Values estimated by a neural network (not calculations):

K (110) deposited on HfSiO4 (101) (zircon type) | ML-r2SCAN+rVV10 (remark: this method failed a lab check) | interfacial cleavage energy: 0.9 J/m2
amorphous Ta2O5-B2O3-Nb2O5 (molar ratio 59:34:7) | ML-r2SCAN+rVV10 (remark: a learned potential made the glass) | density: 5.8 g/cm³
In0.3125Ga0.6875As0.8125Sb0.1875/In0.75Al0.25As0.625P0.375 on InP(001) | ML-HSE06 + spin-orbit coupling (remark: this method failed a lab check) | VBO (first layer − the second layer): 0.5 eV
Th2SiH2S [P-1], neutral Th monovacancy, Th-rich chemical potentials | ML-r²SCAN | E_f: 3.9 eV